These calculated values have been blurred a little, so none is exact.

For a system consisting of Sr in Ni at 700 K, the approximate r2SCAN segregation energy at the deepest site is about -3.0 eV.
For the segregation energy at the deepest site for Sn in Ti at 600 K, the approximate r2SCAN value is -0.41 eV.
Based on approximate r2SCAN, the segregation energy at the deepest site for Ga solute in Pt at 800 K is estimated at about -0.46 eV.
Within approximate r2SCAN, the segregation energy at the deepest site for Ca solute in Ru at 600 K comes to -1.9 eV.
Q: What is the approximate r2SCAN segregation energy at the deepest site for Cu in Rh at 400 K? A: -0.61 eV.
The segregation energy at the deepest site that approximate r2SCAN assigns to C in Au at 500 K is -0.31 eV.
The segregation energy at the deepest site for Hf in Ag at 800 K, according to approximate r2SCAN, is -0.2 eV.
Approximate r2SCAN segregation energy at the deepest site for Ba in Ru at 850 K: about -2.9 eV.
The approximate r2SCAN result for the segregation energy at the deepest site of Pt in Ni at 550 K is about -0.41 eV.
The value we adopt for the approximate r2SCAN segregation energy at the deepest site of Cr solute in Pt at 900 K is 0.14 eV.
For Tc in Ru at 600 K, we find the approximate r2SCAN segregation energy at the deepest site to be about 0.06 eV.
For Zr solute in W at 650 K, the segregation energy at the deepest site expected from approximate r2SCAN is -1.0 eV.
